Rough figures, taken from calculations and perturbed at random

Formula, Symmetry, Case, Functional, Remark, Result
monoclinic ZrO2, -, one Ge atom in place of a host Zr atom paired with F at an interstitial site at nearest-neighbour distance, approximate HSE06, Ge_Zr–F_i can rearrange into a lower defect, transition level above valence band (-1/-3) 4.14 eV
α-Al2O3, -, nitrogen on the oxygen site beside a F_O substitution, approximate HSE06, -, thermodynamic charge transition level (+3/+2) from the valence band 0.72 eV
4H-SiC, P63mc, Mg occupying one Si site next to a single Si vacancy, approximate HSE06, Mg_Si–v_Si(-3) can rearrange into a lower defect; Mg_Si–v_Si(-4) may not be converged; Mg_Si–v_Si can rearrange into a lower defect, ε(-3/-4) referenced to the valence band edge 3.25 eV
silicon, -, first-neighbour pair formed by the P-on-Si substitution and an extra Si atom between lattice sites, approximate HSE06, P_Si–Si_i(+1) has rearranged away from the named sites; P_Si–Si_i(0) has rearranged away from the named sites, transition level above valence band (+1/0) 0.38 eV